CdNb₄Rh in F4̄3m by ML-DFT (r2SCAN) → hydrostatic bulk modulus 174 GPa